# ML estimates for known or invented materials

- YBO3 (Cm, no. 8): ML-HSE06 predicted bandgap energy 6.48 eV
- Sr2Mn2SnO8 (C2/m): ML-HSE06 predicted bandgap energy 3.45 eV